# Output of a DFT surrogate for possibly hypothetical materials (not first-principles results)

At the ML-r²SCAN shifted to the HSE06 gap level, La3NpTa2N8 [P-3m1] shows a real part of the refractive index at 589 nm with the electric field perpendicular to c of 3.06.
At the ML-r²SCAN+rVV10 with HSE06 band edges level, Cmc21 Bi2SiO5(110) on P4/nmm LaOF(100), fit 2 shows a conduction-band edge of Bi2SiO5 above that of LaOF of -2.24 eV.
According to ML-DFT-r2SCAN, a neutral vacant Ba site in BaP4O6 [P4/mmm] (in the barium-rich limit) has a formation energy without structural relaxation of 9.0 eV.
According to ML-DFT-r2SCAN, Sn2AsP3Au2 [P-42m] (remark: probably metallic, and in good metals electrons carry most of the heat) has a minimum lattice thermal conductivity κ_min of 0.522 W m⁻¹ K⁻¹.
According to ML-DFT-r2SCAN, Rh4Co8GaGe3 [R-3m] has a ρλ along the most favorable axis of 11.2 ×10⁻¹⁶ Ω m².
According to ML-r²SCAN shifted to the HSE06 gap, Rb2SrTa2O7 [I4/mmm] has a long-wavelength Δn of 0.045.
At the ML-DFT-r2SCAN level, Ni2SeO4 [C2/c] shows a phonon contribution to the Helmholtz free energy (T = 298 K) of 38 meV per atom.
According to ML-DFT-r2SCAN, Mn5N [P-6m2] has a largest atom-resolved magnetic moment of 3.60 μ_B.
According to ML-r²SCAN+rVV10 shifted to the HSE06 gap, C9H19O4PSi [P21] has a linear absorption coefficient (direct transitions, 589 nm) of 0.0 per μm.
At the ML-DFT-r2SCAN level, V3Zn2Ni [P4/mmm] shows a v_m of 3.39 km s⁻¹.
According to ML-DFT-r2SCAN, Zr2Ge9Sn [P312] has a R(650 nm) of 63.6 %.
At the ML-DFT-r2SCAN level, SrLuCuSe3 [Cmcm] shows a highest longitudinal-optic (LO) polar mode frequency of 216 1/cm.